About these data: all values are estimated by a machine-learned model of the named method and are neither calculated nor measured. Some random noise has been added.

The ML-estimated r²SCAN result for the interface segregation energy of the antimony-on-Ge substitution at the plane of contact between ErSi and Ge(110) (remark: an idealized interface) is about -1.4 eV.
Within ML-estimated HSE, the binding energy (neutral pair from neutral constituents, isolated defects minus complex) for a defect pair of a gallium-on-germanium substitution and the nickel interstitial (Ga(Ge)–Ni(i)) in zinc blende Si0.5Ge0.5 (chemically ordered alloy) comes to 1.3 eV.
ML-estimated r²SCAN | an overlayer of Pd(001) on C-terminated WC(0001) (tungsten carbide type) with 5.7e14 atoms/cm² of chlorine at the buried interface (remark: not checked against measurements) | relaxed adhesion energy (work per area to split the interface, minimized over which surface keeps the impurity) | about 1.5 J m⁻²
Question: For an iron–aluminum defect pair (FeW–AlW) in 2H-WSe₂, what is the binding energy (positive = bound) for neutral defects in ML-estimated HSE? Answer: 0.95 eV.
The ML-estimated HSE number for the binding energy (positive if they attract) (between neutral defects) of the iron-rhenium pair (Fe(Ge)–Re(Si)) in zinc-blende Si0.5Ge0.5 (ordered mixed crystal) is 1.15 eV.
Modelling a substitutional N impurity adjacent to a substitutional Te impurity in diamond-cubic germanium with ML-estimated HSE, one finds that the binding energy (positive if they attract) (between neutral defects) is 2.2 eV.
In ML-estimated r2SCAN+rVV10, the relaxed interfacial work of separation associated with the Bi(0001)-on-MoO₂(1̄01) (tugarinovite type) interface carrying sulfur at a dose of 3.0e14 cm^-2 (remark: this method has passed no lab check, and failed one on pairs that react) is 0.35 J m⁻².
Result for an interstitial tungsten atom at an interface site in the BaGe₆/Si(110) stack (remark: an idealized interface), ML-estimated r²SCAN level, dopant segregation energy (best interface site relative to the semiconductor interior, negative if the interface is preferred): -0.7 eV.
Next is interstitial Co next to interstitial Cu in cubic BAs (F-43m), where ML-estimated HSE puts the complex binding energy (isolated defects minus complex) for neutral defects at 0.8 eV.
The value we adopt for the ML-estimated HSE E_bind (neutral defects, > 0 is attractive) of the rhenium-tin pair (Re_Si–Sn_Si) in zincblende Si0.5Ge0.5 (F-43m, #216, long-range-ordered alloy) is about 0.7 eV.
Density functional theory with ML-estimated r2SCAN+rVV10 puts the work of separation (relaxed, with the impurity staying on whichever surface gives the lower energy) for a layer of Ir(111) on a substrate of ZnO(101̄0) (wurtzite type) with 11.9 atoms of nitrogen per square nanometre sandwiched between them (remark: this method failed a lab check: a work of adhesion's change between two substrates) at 0.7 J m⁻².
Method: ML-estimated HSE; property: E$_{bind}$ for neutral defects (energy cost of separating the pair); structure: a complex of a vacant silicon site and silver at an interstitial site (Va$_{Si}$–Ag$_{i}$) in beta-silicon nitride; value: 5.9 eV.
The ML-estimated r2SCAN+rVV10 relaxed work of adhesion for the Ag(111)/OsO₂(101) (rutile type) interface with 10.2 atoms of boron per square nanometre (remark: this method has passed no lab check, and failed one on pairs that react) is 0.8 J m⁻².
Note that the ML-estimated HSE pair binding strength (energy by which the neutral pair lies below its separate neutral constituents) for germanium on the Mo sublattice adjacent to a vacant Mo site in single-layer MoS₂ is 1.36 eV.
Within the ML-estimated r2SCAN+rVV10 approximation, the work of separation for Sr-terminated SrZrO₃(101) (orthorhombic perovskite type) coated with Cu(111), with silicon at an areal density of 8.9 nm^-2 at the boundary (remark: this method failed a lab check: a work of adhesion's change between two substrates) takes the value 1.5 J m⁻².
For the pair binding strength (energy by which the neutral pair lies below its separate neutral constituents) for the nearest-neighbour configuration of an adsorbed niobium atom and the chromium adatom in single-layer MoSe₂, the ML-estimated HSE value is 0.76 eV.
The ML-estimated r²SCAN data give the interfacial segregation energy (energy at the preferred interface site, taking the semiconductor interior as zero) for the HfSi₂ (C49)/Ge(100) interface with the tellurium-on-Ge substitution (remark: an idealized interface) as -3.1 eV.
With the ML-estimated r²SCAN functional, the interface segregation energy (referenced to the dopant inside the semiconductor, negative if the best interface site attracts it) for substitutional bismuth on the Si site at the boundary between Si(111) and a film of Re (remark: an idealized interface) works out to -0.8 eV.
